README: all listed values are machine-learned estimates of what the stated method would give and should not be cited as calculations or measurements. Some random noise has been added.

If you need the binding energy (separated minus paired, all defects neutral) for a pair of adjacent defects in Ga2O3 (C2/m) comprising As on the O sublattice and the Si_O substitutional defect, surrogate HSE06 gives -0.3 eV.
Within surrogate HSE06, the association energy (energy released on pairing, with all species neutral) for the Pt interstitial and the Sc interstitial in adjacent positions in the SiGe, ordered as zinc blende (the real alloy is random) lattice comes to 1.4 eV.
Here the work of adhesion (energy per area to part the interface into relaxed surfaces, leaving the impurity where the energy is lower) for Pd(111) bonded to rock salt-type BaO(001) with a sheet density of 1.1e15 C atoms per cm² in between (remark: this method failed a lab check: a work of adhesion's change between two substrates) is given by surrogate r2SCAN+rVV10 as 2.13 J/m².
For Sb occupying one O site and Pd on the Al sublattice in adjacent positions in the LaAlO3 (R-3c) lattice, surrogate HSE06 gives the pairing energy (isolated neutral defects minus neutral pair, positive if bound) as 1.57 eV.
Note on the nearest-neighbour configuration of substitutional Au on the Al site and one P atom in place of a host As atom in zinc-blende AlAs: pair dissociation energy (energy needed to split the neutral pair into isolated neutral defects) with surrogate HSE06 is 0.60 eV.
Q: What is the surrogate r2SCAN+rVV10 relaxed separation work (lower of the values for leaving the impurity on the film or on the substrate) for Ru(0001) deposited over 1.1e15 H atoms per square centimetre on andalusite-type Al2SiO5(001) (remark: this method failed a lab check: a work of adhesion's change between two substrates)? A: 1.0 J/m2.
Turning to the B interstitial at the buried interface of Gd3Si5-covered Si(110) (remark: an idealized interface), the surrogate r2SCAN interface segregation energy (lowest-energy interface site minus semiconductor bulk site) amounts to -4.48 eV.
The pair binding strength (energy by which the neutral pair lies below its separate neutral constituents) obtained with surrogate HSE06 for a single Cr adatom adjacent to the Nb_Te substitutional defect in monolayer MoTe2 is 1.68 eV.
The entry for an overlayer of TiAl(101) on Ti-ended 211 MAX-type Ti2SnC(0001) with Cr at an areal density of 5.8 nm^-2 at the buried interface (remark: not checked against measurements) records the surrogate r2SCAN work of adhesion (energy per area to part the interface into relaxed surfaces, leaving the impurity where the energy is lower) as 2.9 J/m2.
For the first-neighbour pair formed by one Co atom in place of a host Be atom and one Cu atom in an interstitial position in wurtzite BeO, the surrogate HSE06 binding energy (neutral pair relative to its separate neutral parts, positive if bound) is about 2.1 eV.
Next is an interstitial Pd atom as a nearest neighbour of Mn at a site normally held by Ge in SiGe, ordered as zinc blende (the real alloy is random) (remark: all defects neutral), where surrogate HSE06 puts the defect-defect binding energy at 1.8 eV.
The table lists the surrogate r2SCAN segregation energy for one Li atom in an interstitial position at an interface site in the Ni3Ge/Si(110) stack (remark: an idealized interface) as about -0.9 eV.
Entry for the defect in Ge made by adding interstitial vanadium to a complex of one vacancy and four Se on adjoining lattice sites (remark: all defects neutral): surrogate HSE06 interstitial trapping energy = 1.6 eV.
With surrogate r2SCAN, the best-site segregation energy (interface minus semiconductor interior) for a single Fe interstitial sitting between the CaAl2 (relaxed from COD 1010450) film and the Si(001) surface (remark: an idealized interface) is -1.6 eV.
Using surrogate r2SCAN, we find that the relaxed separation energy per unit area for Sb(0001) deposited over 12.9 H atoms per square nanometre on TaN-ended TaN(11-21) (ε-TaN structure) (remark: not checked against measurements) is 0.2 J/m².
As for the B interstitial held at a monovacancy with one Be substituted in its first shell in Ge (remark: all defects neutral), the interstitial trapping energy with surrogate HSE06 comes out at 4.73 eV.
Within the surrogate r2SCAN approximation, the segregation energy (energy change on moving the dopant from inside the semiconductor to its most stable interface site) for As on the Si sublattice at the boundary between SiGe(001) and a film of NiGa (remark: an idealized interface) takes the value about -0.75 eV.
